Estimates for ideal, clean interfaces

With estimated r2SCAN+rVV10, we obtain for a hexagonal Zr(10$\bar{1}$1)/orthorhombic Rh$_2$S$_3$(010) stack (remark: this method failed a lab check: work of separation) an interfacial work of separation of 4.46 J/m².

With estimated r2SCAN+rVV10, we obtain for a hexagonal Zr(10$\bar{1}$1)/monoclinic TiS$_3$(10$\bar{1}$) stack (remark: this method failed a lab check: work of separation) an interfacial work of separation of 4.74 J/m².

Calculations on a rhombohedral MgPSe$_3$(0001)/rhombohedral CsICl$_2$(01$\bar{1}$2) stack with estimated r2SCAN+rVV10 yield an interfacial work of separation of 0.16 J/m².

With estimated r2SCAN+rVV10, we obtain for a tetragonal PtS(100)/zinc-blende ZnTe(110) stack an interfacial work of separation of 0.84 J/m².

With estimated r2SCAN+rVV10, we obtain for P4/mmm NbIr(100) on Fm-3m TiN(100) an interfacial work of separation of 3.29 J/m².

With estimated r2SCAN+rVV10, we obtain for P63/mmc Ru(10-11) on Fm-3m Ir(100) an interfacial work of separation of 5.93 J/m².

With estimated r2SCAN+rVV10, we obtain for a CsCl-type SmRh(111)/tetragonal Nb$_5$Ge$_3$(110) stack an interfacial work of separation of 3.76 J/m².

Calculations on a fcc Rh(100)/tetragonal BaS$_3$(001) stack with estimated r2SCAN+rVV10 (remark: this method failed a lab check: work of separation) yield an interfacial work of separation of 2.9 J/m².